# ML estimates for materials that may not exist (not first-principles results)

When Zn6Si3Ge2S16 (P42/mmc) is calculated with ML-r²SCAN, the static dielectric constant is 8.1. We ran an ML model of the study of a defect (r2SCAN+rVV10, against HSE06's band edges) on Cl_i in CrMoSe4 (Pm) (remark: further charges may be stable) and found that its defect's formation energy in mid-gap, under the growth that favours it is 3.01 eV.